Estimates, from a fitted model

# ML-estimated electron affinity [eV]; ML-estimated high-frequency dielectric constant; ML-estimated thermal conductivity [W/(m K)]
As0.4P0.6: 4.01 12.2 12.3
Y4Te3S6: 3.68 7.8 2.57
SnH5CSe0.16I3N1.84 [Amm2]: 4.18 4.28 1.21
Eu0.05Sr0.95Cl2: 2.20 2.75 1.73
CH6NGeCl3 [Pm-3m]: 2.93 2.84 0.99
CsRu: 1.80 6.6 6.1
SrAg2S4Pb [P3_1]: 4.17 7.1 0.55
SbPt3S4 [Pm-3n]: 4.63 14.3 5.8
Zn1.38Sn0.62N2 [P6_3mc]: 4.28 6.3 22.5
Li3Al3GeSe8: 3.86 5.0 1.86
V6O7: 2.61 7.1 9.5
Cs9Cr4Br21: 3.57 3.16 0.54
Rb2NbF7: 2.83 2.07 1.10